amorphous Si<sub>0.54</sub>La<sub>0.46</sub>O<sub>x</sub> / ML-r2SCAN (remark: a learned potential made the glass) / estimated band gap including tail states 4.56 eV
amorphous Sr52Te38Ta10 oxynitride with 18% N / ML-r2SCAN (remark: a learned potential made the glass) / estimated band gap including tail states 2.56 eV